The following values are all machine-learning estimates of the named functional's results, rather than calculations or measurements. Some random noise has been added.

For Au(001) deposited over S at a dose of 1.1e15 cm^-2 on VB(111) (remark: not checked against measurements), the relaxed separation work at the estimated r2SCAN level of theory is 0.3 J/m².
For the relaxed work of separation (impurity left on the energetically preferred surface) for an overlayer of Pt3Sn(111) on Pd-ended PdCoO2(0001) with 10.1 atoms of Cr per square nanometre at the buried interface (remark: this method has passed no lab check, and failed one on pairs that react), the estimated r²SCAN+rVV10 value is about 4.3 J/m².
According to estimated r²SCAN+rVV10, the relaxed separation energy per unit area for Cr(110) bonded to TiB(101) with a sheet density of 7.2e14 F atoms per cm² in between (remark: this method has passed no lab check, and failed one on pairs that react) equals about 1.2 J/m².
As for Mo(110) on Y2Si2O7(110) with 5.0e14 atoms/cm² of H trapped beneath the film (remark: this method failed a lab check: a work of adhesion's change between two substrates), the relaxed separation energy per unit area with estimated r²SCAN+rVV10 comes out at about 1.1 J/m².
In this work, the interfacial work of separation (both surfaces relaxed, impurity retained by the one that binds it more strongly) for the Ta(110)/Ta2O5(100) junction incorporating 10.0 atoms/nm² of B (remark: not checked against measurements) at the estimated r2SCAN level is 0.70 J/m².
The table lists the estimated r2SCAN relaxed interfacial work of separation for the Au(111)/BaO(001) boundary decorated with 3.8e14 Cl atoms per square centimetre (remark: not checked against measurements) as 0.47 J/m².
As for the Pb(001)/Sn-ended Zr2SnC(0001) boundary decorated with F at a coverage of 0.82 ML (remark: not checked against measurements), the separation energy per unit area (after relaxation, impurity kept on the side that minimizes the energy) with estimated r2SCAN comes out at about 0.55 J/m².
